| crystal | space group | system | method | VBM depth below vacuum [eV] |
|---|---|---|---|---|
| (111) B5 Cr3 O12 surface | P21/m | - | ML-r²SCAN+U | 6.38 |
| (110) Ca2 Hf1 S5 Zn1 surface | Cmc21 | - | ML-DFT (r2SCAN) | 5.84 |
| (031) H8 La2 Ra1 surface | Immm | - | ML-DFT (r2SCAN) | 4.68 |
| gallium ferrite (FeGaO3) | R-3c | (10-14) surface plane | ML-r²SCAN+U+rVV10 | 6.83 |
| (01-18) Ca2 O8 Ti3 surface | R-3m | - | ML-DFT (r2SCAN) | 6.48 |
| (100) Ca4 Sb2 Te1 surface | I-42d | - | ML-DFT (r2SCAN) | 4.21 |
| MgAs2P2 | P41212 | (100) surface | ML-r²SCAN+rVV10 | 4.76 |
| Ag2TeC2SeN2 | Pnnm | (001) surface | ML-DFT (r2SCAN) | 5.49 |
| Zn3WO6 | C2 | (100) surface | ML-r²SCAN+rVV10 | 6.58 |
| (101) As1 O32 V8 Y7 surface | I-4 | - | ML-r²SCAN+rVV10 | 6.40 |
| (101) Li8 Mn1 O28 V7 surface | Fddd | - | ML-r²SCAN+U+rVV10 | 7.16 |
| C8H8ClNO | Cc | (010) surface | ML-r²SCAN+rVV10 | 5.46 |